{"compound": "IrGa2Ca6", "space_group": "#225", "method": "ML-DFT-r2SCAN", "plasma frequency [eV]": 2.8}
{"compound": "GaSc6S5", "space_group": "#12", "method": "ML-DFT-r2SCAN", "plasma frequency [eV]": 4.3}
{"compound": "AlZn2Ir2RuHf3", "space_group": "#38", "method": "ML-DFT-r2SCAN", "plasma frequency [eV]": 3.1}
{"compound": "CdPdZr4", "space_group": "#123", "method": "ML-DFT-r2SCAN", "plasma frequency [eV]": 3.6}
{"compound": "Zr8SrS16", "space_group": "#164", "method": "ML-r2SCAN+rVV10", "plasma frequency [eV]": 2.1}
{"compound": "RuNp4Se3", "space_group": "#65", "method": "ML-DFT-r2SCAN", "plasma frequency [eV]": 1.7}
{"compound": "La6As3Se2Po", "space_group": "#12", "method": "ML-r2SCAN+rVV10", "plasma frequency [eV]": 3.3}
{"compound": "Cu2InTeS2", "space_group": "Cc", "method": "ML-DFT-r2SCAN", "plasma frequency [eV]": 2.4}